Surrogate-model predictions

4H-SiC, C at a Si site next to a Cu_i interstitial | estimated HSE06 | binding energy (Fermi level at mid-gap): 0.79 eV
β-Ga2O3, Mn on Ga's site next to interstitial Ga | ML-predicted HSE06 | binding energy for Mn_Ga(-1) + Ga_i(+2) → Mn_Ga–Ga_i(+1): 1.72 eV
zinc-blende SiGe (F-43m), As occupying one Si site and the Cu_i defect on neighbouring sites, an ordered alloy | ML-HSE06 | binding energy (positive if they attract) (As_Si(+1) + Cu_i(-1) → As_Si–Cu_i(0)): 0.55 eV
bixbyite In2O3 (Ia-3), Zr on In's site next to interstitial N | ML-HSE06 | binding energy when E_F lies at the host's own trapped hole's level: -0.85 eV
c-Si, nearest-neighbor pair of sulfur on the silicon site and nickel replacing a silicon atom | surrogate HSE06 | binding energy (attraction positive) for Ni_Si(0) + S_Si(+2) → Ni_Si–S_Si(+2): 1.21 eV
tetragonal GeO2, one K atom in an interstitial position adjacent to an extra K atom between lattice sites | estimated HSE06 | E_B (neutral): -0.15 eV
α-Al2O3, Sc_Al-Y_Al complex | estimated HSE06 | neutral complex dissociation energy: 0.11 eV
monoclinic ZrO2, C on Zr's site next to Nb on Zr's site | ML-predicted HSE06 | binding energy, neutral complex from neutral partners: 0.31 eV
zinc-blende GaAs, H interstitial immediately neighbouring C substituting for Ga | ML-HSE06 | pair binding energy at total charge 0: 2.06 eV
InGaZnO4 (P2/m), Ga on Zn's site next to Ge on Ga's site, an ordered alloy | ML-HSE06 | binding energy (positive if they attract) (Fermi level at the valence band's top): -0.35 eV
α-quartz SiO2, extra, interstitial Na atom beside Mg at a Si site | ML-estimated HSE06 | stabilization energy of the pair in Mg_Si(-1) + Na_i(+1) → Mg_Si–Na_i(0): 1.67 eV
Si2N2O (Cmc21), Be on Si's site next to S on O's site | surrogate HSE06 | pair binding energy for a Fermi level at the conduction band's bottom: -0.03 eV
Hf0.5Zr0.5O2 in hafnia's polar orthorhombic form, with Hf and Zr in alternate (001) planes, La_Zr substitutional defect and one Sc atom in place of a host Zr atom on neighbouring sites | ML-predicted HSE06 | binding energy evaluated at mid-gap: -0.11 eV
C (Fd-3m), Ba_C-Be_C complex | ML-HSE06 | binding energy at E_F = mid-gap: 5.12 eV
wurtzite GaN (P63mc), Mg_Ga-H_i pair | surrogate HSE06 | charge-neutral pair binding energy: 4.18 eV
wurtzite ZnO (P63mc), As_Zn-F_O pair | surrogate HSE06 | binding energy (positive if they attract) (As_Zn(+3) + F_O(+1) → As_Zn–F_O(+4)): -1.65 eV
monoclinic HfO2 (P21/c), C atom occupying an O site next to an I_O substitution | surrogate HSE06 | binding energy associated with C_O(+6) + I_O(+1) → C_O–I_O(+7): -0.15 eV
wurtzite AlN, nearest-neighbor pair of a Co interstitial and substitutional Cd on the Al sublattice | ML-estimated HSE06 | binding energy for all-neutral constituents: 4.52 eV
rhombohedral perovskite LaAlO3, rhenium in place of one aluminum atom paired with an aluminum vacancy | ML-predicted HSE06 | E_B (neutral): 7.82 eV
molybdenite (MoS2) (P63/mmc), Al at a Mo site paired with Mg on the Mo site | ML-HSE06 | binding energy of the -3 complex: -0.02 eV
wurtzite BeO, vacancy on the beryllium site beside nitrogen replacing an oxygen atom | surrogate HSE06 | binding energy with the Fermi level at the valence band's top: 4.21 eV
2H-WS2 (P63/mmc), interstitial S next to substitutional Lu on the W site | ML-HSE06 | binding energy for Lu_W(-1) + S_i(0) → Lu_W–S_i(-1): 0.35 eV
β-Si3N4, nearest-neighbour configuration of the Li interstitial and P on the Si sublattice | ML-HSE06 | binding energy evaluated at the conduction band's bottom: 1.05 eV
rutile SnO2 (P42/mnm), Al occupying one Sn site in the first coordination shell of substitutional P on the O site | ML-HSE06 | complex binding energy for total charge +4: 3.29 eV